These notes report only estimates from a machine-learned model of what the named methods would give, not calculations or measurements. Some random noise has been added.

With the ML-estimated DFT (r2SCAN) functional, the minimum segregation energy (interface minus semiconductor interior, at the most favourable site) for the N_i defect at the interface between WGe₂ and Si(110) (remark: an idealized interface) works out to -1.42 eV.
According to ML-estimated DFT (r2SCAN), the interface segregation energy for the C interstitial located at the Ge(100)/Er₃Si₅ boundary (remark: an idealized interface) equals -3.0 eV.
For a system consisting of one vanadium atom in an interstitial position at the interface between Cr₃Ge (A15) and Ge(111) (remark: an idealized interface), the ML-estimated DFT (r2SCAN) segregation energy (negative when the best interface site is more stable than a site inside the semiconductor) is -3.0 eV.
Modelling a single Cu interstitial placed at the Y-on-Ge(111) interface (remark: an idealized interface) with ML-estimated DFT (r2SCAN), one finds that the segregation energy per atom (most stable interface position minus a position inside the semiconductor) is about -2.6 eV.
In ML-estimated DFT (r2SCAN), the bulk-to-interface transfer energy (dopant energy at the best interface site minus that in the semiconductor) associated with Ti at an interstitial site at the buried interface of NbAl₃ (D022)-covered Si(100) (remark: an idealized interface) is -2.1 eV.
Applied to P substituting for Si located at the Si(110)/YCu₅ boundary (remark: an idealized interface), ML-estimated DFT (r2SCAN) gives the interfacial segregation energy (energy at the preferred interface site, taking the semiconductor interior as zero) as -1.5 eV.
The ML-estimated DFT (r2SCAN) prediction for the interfacial segregation energy (energy at the preferred interface site, taking the semiconductor interior as zero) of a substitutional Al atom placed at the Tl (hcp)-on-Si(100) interface (remark: an idealized interface) is -1.2 eV.
In the ML-estimated DFT (r2SCAN) description of the W_i defect at an interface site in the ZrC/Ge(110) stack (remark: an idealized interface), the segregation energy (minimum dopant energy over interface sites minus its energy within the semiconductor) is -3.17 eV.
For a system consisting of C substituting for Ge at the interface of Ge(100) with an overlayer of YB₂ (remark: an idealized interface), the ML-estimated DFT (r2SCAN) segregation energy per dopant atom is -0.54 eV.
ML-estimated DFT (r2SCAN) | an interstitial S atom at the Si(111) face beneath a layer of Ni₃Sn₄ (remark: an idealized interface) | segregation energy (final minus initial energy as the dopant leaves the semiconductor interior for the best interface site) | about -2.7 eV
According to ML-estimated DFT (r2SCAN), the segregation energy (minimum dopant energy over interface sites minus its energy within the semiconductor) for a single Co interstitial placed at the Dy₀.₆Hf₀.₄O₁.₇-on-SiGe₃(001) interface (remark: an idealized interface; a learned potential made the glass) equals -1.1 eV.
